Formula  Symmetry  Method  Remark  Result
InS3  P1  ML-r²SCAN+rVV10  -  estimated E_gap 1.50 eV
Im-3m Ra (100) on a Fm-3m Cs2ZrCl6 (110) substrate  -  ML-r²SCAN+rVV10  this method failed a lab check  W_sep 0.56 J/m²